# Estimates from a network trained on simulations for real and hypothetical materials

Task: estimate the ML-r²SCAN+rVV10 result for ScBr2F (C2/m, #12).
Answer: valence band DOS mass 2.25 m_e

Task: estimate the ML-r2SCAN result for LaPd4Se2 (Cmmm, #65).
Answer: Young's modulus (Y) 74 GPa

Q: What does ML-r2SCAN give for a neutral sulfur vacancy (V_{S}) in CdS2 (Pa-3, #205) (S-rich)?
A: The unrelaxed formation energy E_f is 1.50 eV.

Task: estimate the ML-r2SCAN result for SrZrNb12Al2Pd5 (Pmmm, #47).
Answer: R at λ = 550 nm 60.6 %

Task: estimate the ML-r²SCAN+rVV10 result for Tl6Pb3S2Br24Cl2 (P1, #1).
Answer: energy difference between the first and second conduction bands 0.33 eV

Task: estimate the ML-r2SCAN result for SrPtZn2 (R3m, #160).
Answer: light transmittance τv of a 10 nm layer 45.7 %

Task: estimate the ML-r²SCAN + SOC result for Na2SbAsS4 (P2/m, #10).
Answer: CB spin-splitting coefficient α 0.0000 eV Å

Q: What does ML-r2SCAN give for MgAlGaCuPt4 (P3m1, #156)?
A: The Im ε_inter at ħω = 0.5 eV is 51.